formula & symmetry & system & method & remark & result \\
\hline
Pd3V2S8 & Pbam & vanadium interstitial migration, ion charge: 2, path: the easiest & ML-HSE06 on a learned potential's paths & - & diffusion barrier 1.09 eV \\
glassy Al2O3-SiO2-TiO2 (33.3 mol% Al2O3 and 20 mol% TiO2, balance SiO2) & - & - & ML-r2SCAN+rVV10 & a learned potential made the glass & density 2.88 g/cm3 \\
crystalline SbWC2 on an a-HfSiO4 substrate, with 2 interfacial O atoms per nm² & - & - & ML-r²SCAN & a learned potential made the glass & unrelaxed work of adhesion 1.18 J/m² \\
Mn (elemental manganese) & I-43m & dilute-limit Sr incorporation & ML-r²SCAN & - & enthalpy of dissolution of the solute from its elemental form 2.50 eV \\
ditantalum nitride (10-10) deposited on Mg3Nb6O11(11-20) & - & - & ML-r2SCAN+rVV10 with HSE06 band edges & this method failed a lab check & Schottky barrier Φn 0.55 eV \\
BiInTe3 & P21/m & Bi migration by the interstitial mechanism, charge: 2, path: the easiest & ML-r2SCAN+rVV10 on a learned potential's paths & - & diffusion barrier 0.83 eV \\
SrLuAgS3 & C2/m & - & ML-r2SCAN+rVV10 & - & CBM effective mass 0.41 m0 \\
ordered In0.8Ga0.2N & P21 & (001) face & ML-r²SCAN & - & ionization energy 5.31 eV \\